Machine-learning estimates, not calculations

formula	space group	case	method	remark	result
β-Ga2O3	-	Mo on Ga's site next to Sc on Ga's site	ML-predicted HSE06	shallow levels aren't counted	transition level below conduction band (+2/+1) 2.14 eV
α-quartz SiO2	P3221	vacancy of Si next to interstitial C	ML-HSE06	shallow levels aren't counted	distance of the -3/-4 level below the conduction band 0.72 eV
zinc-blende ZnTe	-	phosphorus in place of one tellurium atom next to an antimony atom occupying a zinc site	ML-predicted HSE06	shallow levels aren't counted	charge transition level (-1/-2) below the conduction band minimum 0.45 eV
4H-SiC	P63mc	S on C's site next to Sn on Si's site	ML-predicted HSE06	shallow levels aren't counted	+1/0 transition level relative to the CBM (downward) 0.55 eV
rutile SnO2	-	Ca_Sn-Y_Sn pair	ML-predicted HSE06	shallow levels aren't counted	transition level below conduction band (-2/-3) 0.74 eV
zircon-type ZrSiO4	-	B_Zr-N_i pair	estimated HSE06	shallow levels aren't counted	-1/-2 level below the conduction band minimum 2.68 eV
A-type La2O3	-	C replacing a La atom paired with an extra, interstitial Be atom	surrogate HSE06	shallow levels aren't counted	transition level below conduction band (+4/+3) 5.07 eV
bixbyite Sc2O3	-	Na_Sc-Ta_Sc pair	surrogate HSE06	shallow levels aren't counted	distance of the 0/-1 level below the conduction band 0.64 eV